# Estimates from a network trained on simulations for materials that may not exist (not calculations)

With ML-DFT (r2SCAN), we obtain for Ir3Co3S8 (R-3m) a reflectance (633 nm) of 43.7 %.